Rough figures, taken from calculations and perturbed at random.

Q: What is the approximate HSE transition level below conduction band (0/-2) for the (Ge_Al–V_N) defect complex in wurtzite AlN? A: 1.01 eV.
Within the approximate HSE approximation, the transition level below conduction band (0/-2) for V_Sr in tetragonal SrTiO3 (I4/mcm) (remark: sensitive to the host's soft mode; the perfect host can distort, which the reference lacks; the host may rearrange around v_Sr(0)) takes the value about 2.81 eV.
This section concerns Sn on Hf's site next to W on Hf's site in monoclinic HfO2 (P21/c), whose transition level below conduction band (-2/-3) in approximate HSE is about 0.28 eV.
Q: What is the approximate HSE transition level below conduction band (+1/0) for the (N_O–Zr_Ga) defect complex in β-Ga2O3 (C2/m)? A: about 2.7 eV.
For the (F_O–N_O) defect complex in tetragonal GeO2 (remark: F_O–N_O(+4) may not be converged), we find the approximate HSE transition level below conduction band (+4/+1) to be 3.33 eV.
If approximate HSE is used for the (N_O–V_O) defect complex in alpha-Al2O3 (R-3c), the resulting transition level below conduction band (+2/+1) is about 6.5 eV.
Modelling the (N_O–N_O) defect complex in tetragonal GeO2 (remark: the host may rearrange around N_O–N_O(+4)) with approximate HSE, one finds that the transition level below conduction band (+4/+3) is about 3.11 eV.
The transition level below conduction band (+1/0) obtained with approximate HSE for the (As_Si–Mg_Si) defect complex in 4H-SiC is 2.44 eV.
